Ca2SiO4 (calcium orthosilicate) (Pnma) / ML-r2SCAN meta-GGA / effective hole mass 3.7 m_0
Ta3BiSb2N6O3 (P1) / ML-r2SCAN meta-GGA / effective hole mass 0.92 m_0
Ba3Sr3PaTaSb6O2 (I-4) / ML-r2SCAN+rVV10 / effective hole mass 0.94 m_0
LiTlHfCl6 (P-31c) / ML-r2SCAN+rVV10 / effective hole mass 0.88 m_0
Ca3MoO6 (R-3) / ML-r2SCAN+rVV10, without spin-orbit coupling, averaged at 300 K, over all directions / direction-averaged hole mass 5.8 m_0
TiFe(SeO3)3 (P2_12_12_1) / ML-r2SCAN+U / effective hole mass 25.5 m_0
Zr15V2W31O128 (R3) / ML-r2SCAN meta-GGA / effective hole mass 23.8 m_0
C7H6CuIN4 (Cm) / ML-r2SCAN+rVV10 / effective hole mass 6.3 m_0
Li4Sn2Si3O12 (R-3c) / ML-r2SCAN meta-GGA / effective hole mass 3.17 m_0
NbTiO4 (I4_1/a) / ML-r2SCAN+U / effective hole mass 5.7 m_0
LaMgAuTe3 (P2_1/m) / ML-r2SCAN+rVV10 / effective hole mass 0.47 m_0
Cs2LiBi (Cmcm) / ML-r2SCAN+rVV10 / effective hole mass 2.70 m_0
C25H25BrO5 (P1) / ML-r2SCAN+rVV10 / effective hole mass 14.0 m_0
CaZnF4 (I4_1/a) / ML-r2SCAN meta-GGA / effective hole mass 9.3 m_0
ZnYGaO4 (P2_13) / ML-r2SCAN meta-GGA / effective hole mass 4.9 m_0
CsScTe2 (R-3m) / ML-r2SCAN+rVV10 / effective hole mass 0.45 m_0
CuAuAl2Te4 (I-42m) / ML-r2SCAN+rVV10 / effective hole mass 0.50 m_0
Cu2Be13Te14 (P321) / ML-r2SCAN+rVV10 / effective hole mass 0.49 m_0
CuCdF4 (I4/mcm) / ML-r2SCAN+U / effective hole mass 14.4 m_0
Mg3CdBeTe5 (P21) / ML-r2SCAN+rVV10 / effective hole mass 0.92 m_0
Na3CeF7 (Cm) / ML-r2SCAN meta-GGA / effective hole mass 10.0 m_0
Rb2HfBr2Cl4 (I4/mmm) / ML-r2SCAN+rVV10 / effective hole mass 1.76 m_0
Ba2Ga3Bi3SeO6 (Cc) / ML-r2SCAN+rVV10 / effective hole mass 0.91 m_0
Ba2ZnCd2Cu3F16 (Pm) / ML-r2SCAN meta-GGA / effective hole mass 19.0 m_0
KPu2Au2Cl16 (C2/m) / ML-r2SCAN+rVV10 / effective hole mass 7.7 m_0
C7H9NO6Fe (P-1) / ML-r2SCAN+rVV10 / effective hole mass 18.0 m_0
KBaOsO4 (I4mm) / ML-r2SCAN meta-GGA / effective hole mass 2.82 m_0
Na2LiGdCl6 (Fm-3m) / ML-r2SCAN+rVV10 / effective hole mass 2.08 m_0
Cs2NbF6 (P-3m1) / ML-r2SCAN meta-GGA / effective hole mass 44 m_0
Mn3Zn2CoO8 (P1) / ML-r2SCAN+U / effective hole mass 2.39 m_0
C14Cl19NO4 (P-1) / ML-r2SCAN+rVV10 / effective hole mass 10.2 m_0
Sc2GeSe7S3I4 (P-1) / ML-r2SCAN+rVV10 / effective hole mass 2.80 m_0